According to ML-DFT-r2SCAN, Al alloyed with Y (T = 550 K) has a grain-boundary segregation free energy ΔG<sub>seg</sub> of -0.9 eV.

At the ML-r2SCAN+rVV10 level, amorphous Si61Al24Ca15 oxynitride with 47% N (remark: a learned potential made the glass) shows a modulus of elasticity of 145 GPa.

At the ML-DFT-r2SCAN level, Ir<sub>2</sub>Si<sub>3</sub>S<sub>3</sub> (space group R-3, rhombohedral) shows an ion-clamped dielectric constant (r²SCAN) of 11.

At the ML-r2SCAN+D3 level, Pt<sub>2</sub>TeSe<sub>4</sub> (space group P31m, trigonal) shows a formation energy per atom of -0.4 eV per atom.

At the ML-DFT-r2SCAN level, intermetallic Li<sub>3</sub>Ag (space group I4/mcm, tetragonal) shows a bulk modulus B<sub>0</sub> of 25 GPa.

At the ML-r2SCAN+rVV10 with HSE06 band edges level, a PtCoO<sub>2</sub> (01-12)/GeS (100) Schottky contact (remark: this method failed a lab check) shows a φ<sub>Bn</sub> of 0.9 eV.

According to ML-DFT-r2SCAN, the strontium tin telluride SrSnTe<sub>2</sub> (space group R-3m, rhombohedral) has a formation energy per atom of -1.1 eV per atom.

According to ML-r2SCAN with HSE06 band edges, the Fe<sub>Mo</sub> defect in α-Mo<sub>3</sub>Bi<sub>2</sub>O<sub>12</sub> (in the growth that favours it most) (remark: further charges may be stable) has an E<sub>form</sub> (E<sub>F</sub> at midgap) of 2.6 eV.

At the ML-DFT-r2SCAN level, MgSi<sub>2</sub>B<sub>6</sub> (space group R3m, rhombohedral) shows a bulk modulus B<sub>0</sub> of 156 GPa.

At the ML-r2SCAN+rVV10 with HSE06 band edges level, Ni (001) on an orthorhombic perovskite-structured YAlO<sub>3</sub> (001) substrate shows a φ<sub>Bn</sub> of 3.5 eV.

According to ML-r2SCAN+rVV10, Pt<sub>3</sub>Sn (111) on a Si-terminated 312 MAX-structured Ti<sub>3</sub>SiC<sub>2</sub> (0001) substrate (remark: this method failed a lab check) has a work of interfacial separation per unit area of 3.3 J/m^2.

At the ML-DFT-r2SCAN level, the (110) surface of CuPd2F6 (space group Pbcn) (from the bulk band edges) shows an E<sub>vac</sub> − E<sub>VBM</sub> of 6.8 eV.

According to ML-DFT-r2SCAN, intermetallic Ba<sub>2</sub>MgAu<sub>3</sub>Al<sub>4</sub> (space group P-4m2, tetragonal) has an estimated band gap E<sub>g</sub> of 0.0 eV.

At the ML-r2SCAN+rVV10 level, the strontium copper arsenide Sr<sub>2</sub>CuAs<sub>2</sub> (space group P2<sub>1</sub>/c, monoclinic) shows a m<sub>e</sub>* of 1.0 m_0.

At the ML-DFT-r2SCAN level, SrCa8Rh2 (space group C2/m) shows an ω<sub>p</sub> of 2.5 eV.

At the ML-r2SCAN+rVV10 level, the sodium telluride Na<sub>2</sub>Te<sub>2</sub> (space group P6<sub>3</sub>/mmc, hexagonal) shows an effective mass of a hole (m*<sub>h</sub>) of 0.8 m_0.